| crystal | space group | method | remark | result |
|---|---|---|---|---|
| Pt2ZnSn4 (10-17) | R-3m, rhombohedral | ML-DFT (r2SCAN) | - | vacuum work function 4.4 eV |
| molybdenum disilicide-structured MoSi2(001) covered by Mo(110) | - | ML-r2SCAN+rVV10 | this method failed a lab check | work of separation 4.7 J m-2 |